rhombohedral SnLiSe2 (R-3m); ML-DFT (r2SCAN); ε2^inter(2 eV) 2.6
Fe4Ni3Bi4H4O15 (I4/mmm); ML-r2SCAN+U; saturation magnetization 0.00 T
orthorhombic MnCoMg14O16 (Pmmm); ML-r2SCAN+U; ΔE to next VB (same spin) 0.19 eV
tetragonal Au4Ag2Ca (I4/mmm); ML-DFT (r2SCAN); density of states at the Fermi energy 0.31 per eV per atom
In0.6875Al0.3125As0.3125Sb0.6875/In0.6875Al0.25Ga0.0625As0.9375Sb0.0625 heterojunction, strained to In0.875Al0.125As (001); ML-HSE06+SOC; predicted band gap of In0.6875Al0.25Ga0.0625As0.9375Sb0.0625 0.7 eV
trigonal Al2RhLi (P-3m1); ML-DFT (r2SCAN); 633 nm reflectance 68 %
TaBi2O6 (C2/m); ML-r2SCAN+U and HSE06; ε_ionic 59
rhombohedral CoMg2B3S8 (R-3m); ML-DFT (r2SCAN); TMF 49 K